{"formula": "interface between NbCrN and GaN (10-10)", "xc": "ML-r2SCAN with HSE06 band edges", "remark": "this method failed a lab check", "electron injection barrier [eV]": 0.81}
{"formula": "interface between Ta5Sb4 and InGaAs2 (001)", "xc": "ML-r2SCAN with HSE06 band edges", "remark": "this method failed a lab check", "electron injection barrier [eV]": 0.01}